Estimates from a network trained on simulations

an ML model of the study of adsorption in HSE06 (starting from r²SCAN's structures) predicts that a (21-30)-oriented hexagonal C2GaHf31N29 surface (P6_3mc) has a hybrid-DFT (HSE06) adsorption energy for *H of -1.07 eV.
an ML model of the study of adsorption in HSE06 (starting from r²SCAN's structures) predicts that a (110)-oriented tetragonal CaCu6Ge2 surface (P4/mmm) has a hybrid-DFT (HSE06) adsorption energy for *F of -1.59 eV.
an ML model of the study of adsorption in HSE06+D4 (starting from r²SCAN's structures) predicts that a (110)-oriented cubic BaFe4Sb12 surface (Im-3) has a ΔE_ads of H (HSE06-D4) of -0.30 eV.
ML-RPBE predicts that a (100)-oriented monoclinic Mn3Pd8 surface (C2/m) has a RPBE adsorption energy of O of 0.74 eV.
ML-RPBE predicts that a (10-1)-oriented monoclinic B4CaMn3Si5Ta4 surface (Cm) has a RPBE adsorption energy of N of -1.13 eV.
an ML model of the study of adsorption in HSE06 (starting from r²SCAN's structures) predicts that a (10-2)-oriented monoclinic Ca3CdSi2 surface (P2_1/c) has a hybrid-DFT (HSE06) adsorption energy for *S of -2.38 eV.
ML-RPBE gives a (210)-oriented triclinic NiO10PdTi2Zr2 surface (P1) a RPBE adsorption energy of O of 1.95 eV.
an ML model of the study of adsorption in HSE06 (starting from r²SCAN's structures) gives a (101)-oriented orthorhombic CaPdSn surface (Pnma) a hybrid-DFT (HSE06) adsorption energy for *H of -0.34 eV.
ML-RPBE predicts that a (130)-oriented orthorhombic AuBiGa4Ir3Rh2 surface (Cmcm) has a RPBE adsorption energy of H of -0.40 eV.
an ML model of the study of adsorption in HSE06+D4 (starting from r²SCAN+rVV10's structures) predicts that the (110) surface of W4HfN3 (I4/m) has a ΔE_ads of S (HSE06-D4) of -2.52 eV.
ML-r²SCAN predicts that the (010) surface of Ba2Pt10H (Cmm2) has a r2SCAN-calculated adsorption energy E_ads for NH3 of -1.22 eV.
an ML model of the study of adsorption in HSE06 (starting from r²SCAN's structures) gives the (111) surface of ZnAu3 (Pm-3m) a hybrid-DFT (HSE06) adsorption energy for *H of 0.17 eV.
ML-RPBE predicts that the (10-17) surface of Ti2Cd2B3 (R-3m) has a RPBE adsorption energy of N of -0.95 eV.
ML-RPBE predicts that a (10-14)-oriented rhombohedral Pt4W surface (R-3m) has a RPBE adsorption energy of H of -0.45 eV.
ML-RPBE gives the (102) surface of Au2Ag (Pnma) a RPBE adsorption energy of H of 0.23 eV.
ML-BEEF-vdW, on RPBE's structures gives the (100) surface of Lu4FeCo3C4 (P42/mmc) a BEEF-vdW-computed energy of adsorption for CO of -2.19 eV.
ML-RPBE predicts that the (110) surface of LiNd2Ni2 (P4/mbm) has a RPBE adsorption energy of H of -0.58 eV.
ML-RPBE gives the (001) surface of TiTaSbO6 (P-1) a RPBE adsorption energy of Cl of 0.84 eV.
an ML model of the study of adsorption in HSE06 (starting from r²SCAN's structures) gives the (112) surface of Nd4Al2O9 (P21/c) a hybrid-DFT (HSE06) adsorption energy for *F of -0.61 eV.
ML-RPBE gives a (01-14)-oriented trigonal AgLa4Mg12Ni4Pt3 surface (P-3m1) a RPBE adsorption energy of S of -2.59 eV.
an ML model of the study of adsorption in HSE06+D4 (starting from r²SCAN+rVV10's structures) predicts that the (021) surface of Rh3O7 (C2/c) has a ΔE_ads of S (HSE06-D4) of -0.31 eV.
ML-RPBE gives a (331)-oriented cubic Au3Ga surface (Fm-3m) a RPBE adsorption energy of N of 1.73 eV.
ML-RPBE predicts that a (130)-oriented orthorhombic CGaNb3 surface (Cmcm) has a RPBE adsorption energy of N of -1.93 eV.
an ML model of the study of adsorption in HSE06 (starting from r²SCAN's structures) predicts that the (001) surface of Ra3Fe2O6 (I4/mmm) has an E_ads of NH3 (HSE06) of -0.50 eV.
ML-r²SCAN predicts that a (112)-oriented tetragonal Al8Cu4Th surface (I4/mmm) has a r²SCAN adsorption energy of F of -1.99 eV.
ML-RPBE gives a (102)-oriented tetragonal Al4IrPrSi2 surface (P4/mmm) a RPBE adsorption energy of O of -1.39 eV.
an ML model of the study of adsorption in HSE06+D4 (starting from r²SCAN's structures) predicts that a (201)-oriented triclinic As3ScW surface (P-1) has a ΔE_ads of O (HSE06-D4) of -0.69 eV.
ML-RPBE predicts that the (10-2) surface of FeCo6In3 (P21/m) has a RPBE adsorption energy of H of -0.44 eV.
ML-RPBE predicts that the (110) surface of YPtSe (Cmcm) has an E_ads of OH (RPBE) of -0.76 eV.
ML-RPBE gives a (103)-oriented tetragonal CoGa2Ir4Mn surface (P4/mmm) a RPBE adsorption energy of C of 1.66 eV.
ML-RPBE gives the (01-11) surface of LaTe (P-3m1) an E_ads of CO (RPBE) of -0.87 eV.
ML-r²SCAN gives a (10-14)-oriented rhombohedral Gd6O12Te surface (R-3) a r²SCAN adsorption energy of H of -0.96 eV.